Estimated by a model fitted to DFT

| formula | functional | remark | work of separation [J/m²] |
|---|---|---|---|
| YPd3 (111) deposited on BaNbO3 (111) | ML-estimated r2SCAN+rVV10 | - | 3.5 |
| ZrTe3 (001) deposited on Mg2Sn (110) | ML-estimated r2SCAN+rVV10 | this method failed a lab check: work of separation | 0.5 |
| Pm-3m MgAu(111) on R-3m KHoS2(0001) | ML-estimated r2SCAN+rVV10 | this method failed a lab check: work of separation | 0.4 |
| GdSb (100) deposited on HfIr3 (100) | ML-estimated r2SCAN+rVV10 | - | 3.5 |
| P-3m1 MgBe2N2(0001) on P42/mmc PtS(110) | ML-estimated r2SCAN+rVV10 | - | 0.9 |
| AcH2 (111) deposited on KAuO2 (001) | ML-estimated r2SCAN+rVV10 | this method failed a lab check: work of separation | 0.1 |
| P-3m1 MgCl2(0001) on Fm-3m CsF(100) | ML-estimated r2SCAN+rVV10 | - | 0.2 |
| P63/mmc Ti2GaN(0001) on P-4m2 InGaP2(112) [zincblende (110)] | ML-estimated r2SCAN+rVV10 | this method failed a lab check: work of separation | 3.2 |